Calculated results with some random noise added

Formula, Symmetry, Case, Method, Result
monoclinic hafnium(IV) oxide, No. 14, Zr–Lu complex (Zr_{Hf}–Lu_{Hf}), approximate HSE06, association energy for Lu_{Hf}^{-1} + Zr_{Hf}^{0} -> (Lu_{Hf}-Zr_{Hf})^{-1} (positive means attraction) -0.44 eV
diamond cubic Si, Fd-3m, Ge on Si's site next to interstitial Cl, approximate HSE06, association energy for Ge_{Si}^{0} + Cl_{i}^{+1} -> (Ge_{Si}-Cl_{i})^{+1} (positive means attraction) -0.5 eV
diamond-cubic germanium, No. 227, N–C complex (N_{Ge}–C_{Ge}), approximate HSE06, association energy for C_{Ge}^{0} + N_{Ge}^{-1} + 2 e⁻ -> (C_{Ge}-N_{Ge})^{-3} (positive means attraction) 1 eV
zinc blende gallium monoarsenide, No. 216, H–Ga complex (H_{i}–Ga_{As}), approximate HSE06, association energy for neutral pair from neutral constituents (positive means attraction) 2.28 eV